Estimates from a network trained on simulations for real and hypothetical materials (not calculations)

We ran ML-r²SCAN+rVV10 on LiScTe$_2$ [P$\bar{4}$2$_1$m] (T = 300 K) and found that its isotopically pure lattice thermal conductivity is 2.82 W/(m K).
We ran ML-r²SCAN+U on AgLi$_2$O$_4$V [C2/m] (T = 300 K) and found that its isotopically pure lattice thermal conductivity is 2.81 W/(m K).